Calculated results with some random noise added

Within approximate HSE06, Mg interstitial in charge state +2 in HfO2 (monoclinic) is found to have a migration barrier (within the (-1 0 2) plane) of 3.06 eV.

Within approximate r2SCAN, S migration by the interstitial mechanism in Cu2O [Pn-3m] (cuprite, charge 0, unpaired electrons: 2) is found to have a migration barrier (in all three dimensions) of 0.7 eV.

Within approximate r2SCAN, W on Ag moving with a neighbouring V_Ag in Ag (fcc) (remark: The lowest form has the vacancy as far from the guest as the definition allows, so they may repel, and be kept together only by the definition) is found to have a hopping barrier for long-range diffusion (in all three dimensions) of 1.35 eV.

Cu migration by the interstitial mechanism in SiC [F-43m] (3C, charge +1) was studied in approximate r2SCAN, where its rate-limiting migration barrier (in all three dimensions) equals 1.27 eV.

The Ga interstitial with charge +3 in MgO (rock-salt) was studied in approximate r2SCAN, where its migration barrier (in all three dimensions) equals 0.83 eV.

Within approximate r2SCAN, O_i in fcc Ni is found to have a diffusion barrier (in all three dimensions) of 0.62 eV.

Within approximate HSE06, La substituting Ga and migrating via a Ga vacancy with charge -3 in GaP [F-43m] (zinc-blende) (remark: The r2SCAN search in 216 sites also met a path whose top is at only about 2.2 eV) is found to have an activation energy for migration (in all three dimensions) of 2.78 eV.

Within approximate r2SCAN, C migration by the interstitial mechanism in BeO [P63mc] (wurtzite, charge -2) is found to have a rate-limiting migration barrier (in all three dimensions) of 1.81 eV.

Within approximate r2SCAN, the Be_Ga-V_Ga pair, q = -4 in Ga2O3 [C2/m] (β-phase) (remark: The guest and the vacancy have formal charges of one sign, so they may repel, and be kept together only by the definition) is found to have a migration barrier (along [0 0 1]) of 1.59 eV.

Within approximate HSE06, N migration by the interstitial mechanism in ZrO2 [P21/c] (monoclinic, charge +3) is found to have a migration barrier (within the (1 0 0) plane) of 0.88 eV.

Ca migration by the interstitial mechanism in ZnS [F-43m] (zinc-blende, charge +2) was studied in approximate HSE06, where its long-range migration barrier (in all three dimensions) equals 0.43 eV.

N_C–V_C pair in the -1 charge state in C (diamond-cubic, unpaired electrons: 2) was studied in approximate r2SCAN (remark: If the spin changes on the way, to 0 unpaired electrons, the barrier in r2SCAN could be as low as 5.76 eV; If the spin changes on the way, to 0 unpaired electrons, the barrier in HSE06 could be as low as 6.05 eV, or lower if opposite spins part), where its kinetic barrier to long-range diffusion (in all three dimensions) equals 6.84 eV.

Pd_Ta–V_Ta pair in Ta (bcc) was studied in approximate r2SCAN, where its migration barrier (in all three dimensions) equals 1.44 eV.

Within approximate r2SCAN, mobile interstitial Au [-1] in BAs (zinc-blende) is found to have an activation energy for migration (within the (1 1 -1) plane) of 1.73 eV.